Q: What does ML-HSEsol give for cubic K2CuSb (F-43m)?
A: The formation enthalpy is -0.28 eV/atom.

Task: estimate the ML-r²SCAN+rVV10 result for amorphous (TeO2)0.518(Al2O3)0.176(HfO2)0.306 (remark: a learned potential made the glass).
Answer: formation energy per atom -2.37 eV/atom

Task: estimate the ML-PBEsol result for trigonal SrLa2SnTe2 (P-3m1).
Answer: B_0 45.2 GPa

Q: What does ML-r²SCAN+rVV10 with HSE06 band edges give for P63/mmc Mg(0001) on P-4m2 AlGaAs2(001) [zincblende (100)] (remark: this method failed a lab check)?
A: The n-type SBH is 0.98 eV.